amorphous 96.4SiO₂–1.6Sc₂O₃–2.1Y₂O₃ (mol%)
functional: ML-r²SCAN
remark: a learned potential made the glass
energy of formation per atom: -2.96 eV/atom

IrSi₂₉N₄₀ [P1, #1]
functional: ML-r²SCAN
conduction-band effective mass: 10.7 m_e